formula & space group & system & functional & remark & result \\
\hline
CaZrGeO5 & P-1 & Li on Ca's site, in the growth that favours it most & ML-r²SCAN with HSE06 band edges & further charges may be stable & formation energy with the Fermi level at midgap 0.55 eV \\
ZrTe$_2$/monolayer α-In$_2$Se$_3$ (tetrahedral In down) contact & - & - & ML-r²SCAN+rVV10 & - & energy per unit area to separate the interface into unrelaxed slabs 0.26 J/m² \\